Estimates for ideal, clean interfaces

Task: estimate the estimated r2SCAN+rVV10 result for P42/mnm RuO2(110) on P-3m1 CaMg2As2(0001) (remark: this method failed a lab check: work of separation).
Answer: work of separation (WoS) 1.62 J m-2

Q: What does estimated r2SCAN+rVV10 give for Co(0001) in contact with Mo2N(101) (anti-anatase type) (remark: this method has passed no lab check, and failed one on pairs that react)?
A: The interfacial cleavage energy is 3.63 J m-2.

Q: What does estimated r2SCAN+rVV10 give for the CuAu(001) (P4/mmm)/AlN(10-10) (P63mc) interface (remark: this method failed a lab check: work of separation)?
A: The work of separation (WoS) is 2.3 J m-2.

Task: estimate the estimated r2SCAN+rVV10 result for the Cu2ZnGeTe4(100) (I-4)/InGaO3(11-20) (P63/mmc) interface.
Answer: work of separation (WoS) 0.59 J m-2